A fitted model's guesses for materials that may not exist (not simulated directly).

formula  space group  system  method  remark  result
La<sub>2</sub>Au<sub>3</sub>Cd<sub>3</sub>  R3m, #160  neutral missing Cd atom, Cd-rich conditions  ML-r2SCAN meta-GGA  -  E<sub>form</sub> 0.81 eV
Cs<sub>4</sub>CdGa<sub>12</sub>Sb<sub>6</sub>P<sub>4</sub>  I-43m, #217  -  ML-r2SCAN meta-GGA  -  static dielectric constant ε<sub>0</sub> 17.1
Y<sub>3</sub>Zr<sub>9</sub>Co<sub>8</sub>Ni<sub>6</sub>B<sub>6</sub>  P6<sub>3</sub>mc, #186  -  ML-DFT-LDA  -  shear modulus 83 GPa
ordered Cd<sub>0.75</sub>Zn<sub>0.25</sub>Te  P-43m, #215  Pb on the Te site, defect formation energy minimized over growth conditions  ML-r2SCAN+rVV10 with HSE06 band edges  further charges may be stable  formation energy with the Fermi level at midgap 2.17 eV